Within ML-r²SCAN, Ba7AuSr2 (space group P4mm) is found to have a shear modulus of 6.2 GPa.
Sr3BaS4 (space group P63/mmc) was studied in ML-HSE, where its electronic permittivity equals 4.24.
Within ML-r²SCAN, the (11-20) surface of Ba4Sr5Zn2Sb4 (space group P3m1) is found to have an adsorption energy of F by r2SCAN of -3.18 eV.
The (112) surface of Al3Zr5Hf5N3 (space group Pmmm) was studied in ML-r²SCAN, where its surface energy equals 1.99 J/m².
Within ML-HSE, PtZn8Ge2O14 (space group C2) is found to have an electronic permittivity of 3.88.
Within ML-HSE06+SOC, In0.3125Al0.3125Ga0.375As0.25Sb0.75/indium phosphide, pseudomorphic on InAs(110) (remark: this method failed a lab check) is found to have a hole barrier from the first layer into the second of 0.72 eV.
Ra5Sr15O24 (space group Cmmm) was studied in ML-r²SCAN+U and HSE06, where its electronic permittivity equals 3.40.
Within ML-HSE, a missing Rb atom in Ag3Rb3As2 (space group R-3m) (remark: further charges may be stable) is found to have a transition level above valence band (0/-1) of 0.11 eV.
amorphous B91C9 at 2.414 g/cm³ was studied in ML-r²SCAN+rVV10 (remark: a learned potential made the glass), where its Young's modulus equals 362 GPa.
Within ML-r²SCAN, quasi-harmonic to first order, Mo3NbTi12C8 (space group P3m1) is found to have a mean linear thermal expansion at 300 K by r2SCAN of 5.5 10⁻⁶/K.
orthorhombic SnCa2 was studied in ML-GW (G0W0@HSE06), where its estimated band gap equals 0.64 eV.
Y5GeP4 (space group I4/m) was studied in ML-r²SCAN+rVV10, where its bulk modulus equals 86 GPa.
Within ML-HSE, interstitial S in PmAgS2 (space group I-42d) (remark: further charges may be stable; 4f levels left out) is found to have a transition level above valence band (+1/0) of 0.24 eV.
Within ML-r²SCAN, K2P2O5F2 (space group C2/c) is found to have a hole mass of 16.8 m_e.
TiTa3B4 (space group Cm) was studied in ML-r²SCAN, where its resistivity at 300 K equals 12.9 μΩ cm.
ZnBa2O2F2 (space group I4/mmm) was studied in ML-r²SCAN (remark: without LO-TO splitting), where its highest zone-center phonon frequency equals 446 cm⁻¹.
Ag3La5H2O10 (space group R-3m) was studied in ML-r²SCAN, quasi-harmonic to first order, where its mean linear thermal expansion at 300 K by r2SCAN equals 7.3 10⁻⁶/K.
Within ML-r²SCAN on a learned potential's paths, vacancy-mediated Ti self-diffusion in PdTi2 (space group I4/mmm) (path: the easiest) is found to have a migration barrier of 0.60 eV.
Hf4Si3O (space group Pm-3m) was studied in ML-GGA-PBEsol, where its shear modulus equals 64 GPa.
a rhombohedral bismuth telluride (0001)/tetragonal magnesium fluoride (110) heterostructure was studied in ML-r²SCAN+rVV10 with HSE06 band edges, where its valence offset (film less substrate) equals 5.89 eV.
crystalline W3TaN4 on amorphous HfO2 was studied in ML-r²SCAN (remark: a learned potential made the glass), where its unrelaxed work of separation equals 1.36 J/m².
AuPtSbO6 (space group P-31c) was studied in ML-r²SCAN (remark: without LO-TO splitting), where its highest zone-center phonon frequency equals 647 cm⁻¹.
Pd migration by the vacancy mechanism in TcPd7 (space group Fm-3m) (path: the easiest) was studied in ML-r²SCAN on a learned potential's paths, where its migration barrier equals 0.96 eV.
Within ML-r²SCAN, the (21-30) surface of Ni2Pd6Ag (space group P-6m2) is found to have a work function of 4.74 eV.
Within ML-r²SCAN, Sc3KN4 (space group R3m) is found to have a formation energy of -1.46 eV per atom.
amorphous Se-In-Ga (24 at.% In and 21 at.% Ga, balance Se) was studied in ML-r²SCAN with HSE06's shift (remark: a learned potential made the glass; this method failed a lab check), where its estimated Tauc gap equals 1.30 eV.
The (010) surface of ZrZnNa2S4 (space group Pbam) was studied in ML-r²SCAN, where its ionization potential equals 4.98 eV.
In3SbS4 (space group Pmn21) was studied in ML-r²SCAN+rVV10, where its mean electron effective mass equals 0.52 electron masses.
Within ML-r²SCAN, a neutral missing Ag atom in Hg3Ag4Li2Ge3Se12 (space group P3m1) (silver chemical potential at its upper limit) is found to have a formation energy of 0.60 eV.
Within ML-r²SCAN with HSE06 band edges, F incorporated on the O sublattice in Al2BaSb2O7 (space group R32) (in the growth limit that most favours this defect) (remark: further charges may be stable) is found to have a formation energy with Fermi level in mid gap of 1.09 eV.
Within ML-HSE, amorphous Se-Ga (24 at.% Ga, balance Se) (remark: a learned potential made the glass) is found to have an estimated gap without tail states of 1.87 eV.
VTaB4 (space group Immm) was studied in ML-r²SCAN, where its estimated band gap equals 0.00 eV.